Estimated by a model fitted to DFT

P63/mmc magnesium(0001)/Fm-3m potassium telluride (110) by estimated r2SCAN+rVV10 (remark: this method failed a lab check: work of separation) => work of separation 0.42 J m⁻²
P63/mmc MnTe(10-10) on P43212 Y2Ge2O7(100) by estimated r2SCAN+rVV10 => work of separation 1.1 J m⁻²
R32 Ni3S2(10-11) on P6/mmm YB2(10-10) by estimated r2SCAN+rVV10 => work of separation 3.06 J m⁻²
Im-3m tungsten(110)/Pa-3 ruthenium disulfide (100) by estimated r2SCAN+rVV10 (remark: this method failed a lab check: work of separation) => work of separation 3.24 J m⁻²
Pm-3m HoMg(100)/P63/mmc Ta3AlC2(0001) by estimated r2SCAN+rVV10 => work of separation 3.32 J m⁻²
P-3m1 titanium diselenide (0001)/R-3 MgPSe3(0001) by estimated r2SCAN+rVV10 (remark: this method failed a lab check: work of separation) => work of separation 0.3 J m⁻²
Fm-3m rhodium(111)/P42/mnm iridium oxide (101) by estimated r2SCAN+rVV10 => work of separation 3.19 J m⁻²
Cmce gallium(001)/R-3m KSmS2(10-11) by estimated r2SCAN+rVV10 (remark: this method failed a lab check: work of separation) => work of separation 0.53 J m⁻²